formula  space group  case  theory  remark  result
HfSnO₄  No. 65  Hf-site Ta, under the most favorable growth conditions for the defect  ML-r2SCAN with HSE06 band edges  further charges may be stable  defect formation energy at mid-gap -0.59 eV
Cd₅SeS₄  No. 160  antisite S on the Se sublattice, under the most favorable growth conditions for the defect  ML-r2SCAN+rVV10 with HSE06 band edges  further charges may be stable  defect formation energy at mid-gap -0.13 eV
MgInAsSe  No. 160  Se-site F, under the most favorable growth conditions for the defect  ML-r2SCAN+rVV10 with HSE06 band edges  further charges may be stable  defect formation energy at mid-gap 1.51 eV
Ba3La3Sc2As6S21  P-1  La vacancy, in the growth that favours it most  ML-r2SCAN+rVV10 with HSE06 band edges  further charges may be stable  defect formation energy at mid-gap 1.30 eV
Co₂RhS₄  No. 74  H interstitial, under the most favorable growth conditions for the defect  ML-r2SCAN with HSE06 band edges  further charges may be stable  defect formation energy at mid-gap 1.40 eV
PbP₂N₄  No. 40  S interstitial  an ML model of the study of a defect (r2SCAN, against HSE06's band edges)  further charges may be stable  mid-gap defect formation energy in the most favourable chemical-potential limit 4.50 eV
AuAsSe  No. 14  native Au interstitial, under the most favorable growth conditions for the defect  ML-r2SCAN+rVV10 with HSE06 band edges  further charges may be stable  defect formation energy at mid-gap 1.12 eV
CuCdGaS3  Cm  F on S's site, in the growth that favours it most  ML-r2SCAN with HSE06 band edges  further charges may be stable  defect formation energy at mid-gap 1.06 eV
rubidium selenide (Rb₂Se)  No. 225  Se-site F  an ML model of the study of a defect (r2SCAN, against HSE06's band edges)  further charges may be stable  mid-gap defect formation energy in the most favourable chemical-potential limit 0.22 eV
HoY₃Ti₄O₁₄  No. 15  vacant Y site, under the most favorable growth conditions for the defect  ML-r2SCAN with HSE06 band edges  further charges may be stable  defect formation energy at mid-gap 1.89 eV
Ba₂BiSbO₆  No. 148  Bi-site Dy, under the most favorable growth conditions for the defect  ML-r2SCAN with HSE06 band edges  further charges may be stable  defect formation energy at mid-gap 0.00 eV
Na₃LiAl₄Cd₈O₁₆  No. 4  vacant Cd site, under the most favorable growth conditions for the defect  ML-r2SCAN+rVV10 with HSE06 band edges  further charges may be stable  defect formation energy at mid-gap 3.69 eV
BaMg₂As₂  No. 164  Mg-site Li, under the most favorable growth conditions for the defect  ML-r2SCAN+rVV10 with HSE06 band edges  further charges may be stable  defect formation energy at mid-gap 0.22 eV
cadmium diphosphide (CdP₂)  No. 96  P-site C, under the most favorable growth conditions for the defect  ML-r2SCAN with HSE06 band edges  further charges may be stable  defect formation energy at mid-gap 2.15 eV
BaAl(BiO₃)F₂  No. 2  vacant F site, under the most favorable growth conditions for the defect  ML-r2SCAN with HSE06 band edges  further charges may be stable  defect formation energy at mid-gap 0.50 eV
rubidium cadmium chloride (RbCdCl₃)  No. 62  Cd-site Tm, under the most favorable growth conditions for the defect  ML-r2SCAN+rVV10 with HSE06 band edges  further charges may be stable  defect formation energy at mid-gap -0.44 eV
Mg2GaPN4  Pmn21  Mg vacancy, in the growth that favours it most  ML-r2SCAN with HSE06 band edges  further charges may be stable  defect formation energy at mid-gap 3.59 eV
AgCaGaS₃  No. 8  vacant Ga site, under the most favorable growth conditions for the defect  ML-r2SCAN+rVV10 with HSE06 band edges  further charges may be stable  defect formation energy at mid-gap 0.87 eV
Ge₃SiO₈  No. 65  H interstitial  an ML model of the study of a defect (r2SCAN, against HSE06's band edges)  further charges may be stable  mid-gap defect formation energy in the most favourable chemical-potential limit 0.81 eV
SrCuSF  P4/nmm  F vacancy, in the growth that favours it most  ML-r2SCAN with HSE06 band edges  further charges may be stable  defect formation energy at mid-gap 2.02 eV
CsTeS3  P21/c  P on S's site, in the growth that favours it most  ML-r2SCAN+rVV10 with HSE06 band edges  further charges may be stable  defect formation energy at mid-gap 1.75 eV
Bi₂(SO₄)(TeO₃)₂  No. 15  H interstitial, under the most favorable growth conditions for the defect  ML-r2SCAN with HSE06 band edges  further charges may be stable  defect formation energy at mid-gap 0.56 eV
BaSrMgP₂  No. 36  H interstitial  an ML model of the study of a defect (r2SCAN+rVV10, against HSE06's band edges)  further charges may be stable  mid-gap defect formation energy in the most favourable chemical-potential limit 0.92 eV
lithium hexafluoroantimonate (LiSbF₆)  No. 148  H interstitial, under the most favorable growth conditions for the defect  ML-r2SCAN with HSE06 band edges  further charges may be stable  defect formation energy at mid-gap 0.08 eV
KBaYSi₂O₇  No. 14  Si-site Al, under the most favorable growth conditions for the defect  ML-r2SCAN with HSE06 band edges  further charges may be stable  defect formation energy at mid-gap -0.09 eV
BeZnSi₂As₄  No. 82  Si-site Lu  an ML model of the study of a defect (r2SCAN, against HSE06's band edges)  further charges may be stable  mid-gap defect formation energy in the most favourable chemical-potential limit 1.88 eV
SrCa₂O₃  No. 164  H interstitial, under the most favorable growth conditions for the defect  ML-r2SCAN with HSE06 band edges  further charges may be stable  defect formation energy at mid-gap 1.25 eV
SrLaSbTe  R3m  Au on La's site, in the growth that favours it most  ML-r2SCAN+rVV10 with HSE06 band edges  further charges may be stable  defect formation energy at mid-gap 2.36 eV
CaBeS₂  No. 122  antisite S on the Ca sublattice, under the most favorable growth conditions for the defect  ML-r2SCAN with HSE06 band edges  further charges may be stable  defect formation energy at mid-gap 1.07 eV
Ag₂HgSnTe₃S  No. 8  native Ag interstitial  an ML model of the study of a defect (r2SCAN+rVV10, against HSE06's band edges)  further charges may be stable  mid-gap defect formation energy in the most favourable chemical-potential limit 0.46 eV
LaTa₃O₉  No. 62  La-site Zr, under the most favorable growth conditions for the defect  ML-r2SCAN with HSE06 band edges  further charges may be stable  defect formation energy at mid-gap -0.01 eV